cobalt antimony sulfide in Pmn21, #31
functional: ML-hybrid DFT (HSE06)
estimated band-gap energy: 0.07 eV

Be1 Bi1 C1 in P41212, #92
functional: ML-hybrid DFT (HSE06)
estimated band-gap energy: 0.00 eV

N2 Se3 Ti3 in Amm2, #38
functional: ML-hybrid DFT (HSE06)
estimated band-gap energy: 0.17 eV

CsAlCl2 in C2/m
functional: ML-hybrid DFT (HSE06)
estimated band-gap energy: 2.28 eV

C8H32Mg2N2O24 in P-1
functional: ML-hybrid DFT (HSE06)
estimated band-gap energy: 5.48 eV

Ag1 As1 Cr1 S2 in I41/a, #88
functional: ML-hybrid DFT (HSE06)
estimated band-gap energy: 0.36 eV

ordered Cs3.5Na0.5LaTh10Sb13 in Pm, #6
functional: ML-hybrid DFT (HSE06)
estimated band-gap energy: 0.00 eV

Na1 O2 Ta1 in R3m, #160
functional: ML-hybrid DFT (HSE06)
estimated band-gap energy: 2.30 eV